These calculated values have been blurred a little, so none is exact

Calculations on Ga on the Cd sublattice paired with the Ga-on-Cd substitution at nearest-neighbour distance in zinc-blende CdTe (space group F-43m) with approximate HSE06 yield a E_B (neutral) of -0.06 eV.